Estimated by a model fitted to DFT

c-In2O3, complex of Ca in place of one In atom and a Hf_In substitution | ML-estimated HSE06 | energy released by the reaction Ca_In(0) + Hf_In(+1) → Ca_In–Hf_In(+1): 0.25 eV
InGaZnO4 (space group P2/m), Li-on-Zn substitution and a single Nb atom replacing Ga side by side, an ordered alloy | ML-estimated HSE06 | reaction energy gain for Li_Zn(-1) + Nb_Ga(+2) → Li_Zn–Nb_Ga(+1): 0.88 eV
HfZrO4 (space group Pc), nearest-neighbour configuration of Na substituting for Zr and a vacancy on the Hf sublattice, an ordered alloy | ML-predicted HSE06 | binding energy of the pair in charge state 0: 1.48 eV
zinc-blende ZnSe, one Cu atom in place of a host Zn atom and a single Se vacancy on neighbouring sites | surrogate HSE06 | stabilization energy of the pair in Cu_Zn(-1) + v_Se(+2) → Cu_Zn–v_Se(+1): 1.19 eV
wurtzite GaN (space group P63mc), 1NN complex of O occupying one N site with Sr substituting for Ga | ML-HSE06 | pair binding energy (O_N(+1) + Sr_Ga(-1) → O_N–Sr_Ga(0)): 1.26 eV
monoclinic HfO2, In_Hf substitution paired with a chromium atom at an interstitial site | ML-HSE06 | energy released by the reaction In_Hf(-1) + Cr_i(-1) → In_Hf–Cr_i(-2): 0.07 eV
hexagonal La2O3, interstitial Cu next to interstitial Mn | ML-estimated HSE06 | binding energy (positive if they attract) (Cu_i(+2) + Mn_i(+4) → Cu_i–Mn_i(+6)): -0.86 eV
β-Si3N4, vacancy on the silicon site beside substitutional indium on the silicon sublattice | ML-predicted HSE06 | binding energy associated with In_Si(-1) + v_Si(-3) → In_Si–v_Si(-4): -0.92 eV
diamond cubic Si (space group Fd-3m), nitrogen on the silicon site paired with an extra, interstitial lithium atom | ML-estimated HSE06 | binding energy of the neutral pair: 1.45 eV
rutile GeO2 (space group P42/mnm), Si on Ge's site next to Zn on Ge's site | ML-predicted HSE06 | pair binding energy at total charge 0: 0.33 eV
anatase TiO2 (space group I41/amd), Zn-on-Ti substitution and interstitial N side by side | ML-estimated HSE06 | binding energy with pair and constituents neutral: 3.24 eV
zinc-blende GaAs, complex of Ga at an As site and Ti in place of one Ga atom | estimated HSE06 | binding energy (positive if they attract) (Ga_As(0) + Ti_Ga(+1) → Ga_As–Ti_Ga(+1)): 0.5 eV